# Estimates from a network trained on simulations for possibly hypothetical materials (not first-principles results)

Compound  Space group  Case  Functional  Remark  Result
Ca3Cr gate electrode on a-Al2O3  -  -  ML-r2SCAN  a learned potential made the glass; this method failed a lab check  effective work function 3.32 eV
GaO2Sc  C2/m  -  ML-r2SCAN  without LO-TO splitting  highest zone-center phonon 643 cm⁻¹
bilayer SbTe2  -  -  ML-r2SCAN+rVV10  this method failed a lab check  work of separation 0.362 J/m²
K2NaSbSe4  I-42m  O at the Sb position  ML-HSE06  further charges may be stable  transition level above valence band (+1/0) 1.06 eV
Mo4Na4O16Pu  I4_1/a  -  ML-r2SCAN+U  -  shear modulus 21.1 GPa
a-SiO2/indium oxide/a-HfO2 heterostructure with an interlayer cation sheet density of 3.6×10¹⁴ cm⁻²  -  -  ML-r2SCAN  a learned potential made the glass; this method failed a lab check; the HfO2 is largely crystalline  threshold shift -0.168 V
C6H12Cl4Mg2N4  Fddd  -  ML-r2SCAN+rVV10  -  hole mass 3.8 m_e
ZrTi2Fe3  P4/mmm  -  ML-r2SCAN  -  plasma frequency 3.98 eV
BSnZr3  Cmcm  Zr interstitial migration, path: the easiest  ML-r2SCAN on a learned potential's paths  -  migration barrier 0.66 eV
Co2Ga2MgPt2Ti  P2  -  ML-r2SCAN  -  bulk modulus 164 GPa
Co2Si2Tb  I4/mmm  -  ML-r2SCAN  -  bulk modulus 154 GPa
Al2Ge6La4Mn  C2/m  -  ML-r2SCAN  -  estimated band gap 0.00 eV